Surrogate-model predictions

{"compound": "diamond cubic Si", "space_group": "Fd-3m", "system": "Cu_i-Cu_i complex", "method": "ML-estimated HSE06", "defect-pair binding energy for Cu_i(0) + Cu_i(+1) → Cu_i–Cu_i(+1) [eV]": 0.27}